# Predictions of a model fitted to DFT for materials that may not exist (not calculations)

With ML-r2SCAN, we obtain for amorphous SiO2/HfO2 with an oxide layer of 50% Li and 50% Ti (remark: a learned potential made the glass; this method failed a lab check; the HfO2 is largely crystalline) a gate threshold voltage shift of -0.628 V. Calculations on monoclinic Zr21Zn2Fe7Pd5 (C2/m) with ML-r2SCAN yield a shear elastic modulus of 39.7 GPa. Calculations on orthorhombic FeCr2CP (Cmcm) with ML-r2SCAN yield a predicted bandgap of 0.00 eV. Calculations on InSe (0001) [P-6m2] deposited on MoSe2 (0001) [P63/mmc] with ML-r2SCAN+rVV10 (remark: this method failed a lab check) yield a work of separation of 0.26 J/m².